Estimates, from a fitted model

# ML-estimated ΔH_f [eV/atom]; ML-estimated Vickers hardness [GPa]; ML-estimated Debye θ [K]
MnCuCl6 | -0.87, 1.4, 201
TeBr | -0.25, 0.63, 136
YCoO0.5671S2.4179 | -1.64, 4.4, 323
KHgCl3 | -1.40, 0.34, 156
KY4OF11 | -4.24, 3.7, 417
TmSb5O14 | -1.89, 8, 449
Mn6P0.4N5 | -0.49, 9, 536
NbAl0.6Cu1.4 | -0.22, 9, 359
NbPb2 (P6222, no. 180) | 0.02, 1.8, 156
Nb2O3 | -2.56, 15, 504
Li1.99Te0.94O0.06 | -1.21, 1.7, 288
Zr2Co3 | -0.37, 10, 330
Zn3Ag6Mo2Se7S3 | -0.46, 1.9, 188
SrH9C10N8 | 0.00, 1.7, 285
Cs3N | -0.11, 0.68, 86.5
NbS1.63Pd0.37 | -1.12, 4.7, 272
P2S5 (I4/mmm, no. 139) | -0.22, 1.0, 205
K3Zn2 | 0.02, 0.48, 131
Na2H2SO5 | -1.72, 1.2, 386
LaSi3 | -0.51, 5.1, 405
TmNb3H18 | -0.09, 2.8, 393
Nd3ReO8 | -3.12, 8, 386
CoFS (Pmmn, no. 59) | -1.31, 5.4, 364
Cs2TaF6 | -3.28, 2.1, 176